Compound; Functional; Remark; Work of separation [J/m²]
bilayer of V2PdSe6; ML-r²SCAN+rVV10; this method failed a lab check; 0.378
bilayer of MgGa2S4; ML-r²SCAN+rVV10; this method failed a lab check; 0.253
bilayer of Mg2Ga2Se5; ML-r²SCAN+rVV10; this method failed a lab check; 0.250
bilayer Sb2Se2Te; ML-r²SCAN+rVV10; this method failed a lab check; 0.310
bilayer of NiGeTe3; ML-r²SCAN+rVV10; this method failed a lab check; 0.356
bilayer of TcCl3; ML-r²SCAN+rVV10; this method failed a lab check; 0.226
bilayer VRhTe4; ML-r²SCAN+rVV10; this method failed a lab check; 0.417
bilayer of PtSe; ML-r²SCAN+rVV10; this method failed a lab check; 0.582
bilayer MnSb2F12; ML-r²SCAN+rVV10; this method failed a lab check; 0.279
bilayer of BaSb2F12; ML-r²SCAN+rVV10; this method failed a lab check; 0.284
bilayer Bi2Te2Se; ML-r²SCAN+rVV10; this method failed a lab check; 0.294
bilayer of SrZrBr6; ML-r²SCAN+rVV10; this method failed a lab check; 0.221
bilayer of Cd3In2S6; ML-r²SCAN+rVV10; this method failed a lab check; 0.435
bilayer of VOBr2; ML-r²SCAN+rVV10; this method failed a lab check; 0.235
bilayer ScSiTe3; ML-r²SCAN+rVV10; this method failed a lab check; 0.267
bilayer of TcSe3F; ML-r²SCAN+rVV10; this method failed a lab check; 0.304